Mn3Zn5SnAu15 in P4mm, (110) surface by ML-DFT-r2SCAN -> vacuum work function 4.73 eV
YMg8Cu4 in I4/mmm, (301) surface by ML-DFT-r2SCAN -> vacuum work function 3.64 eV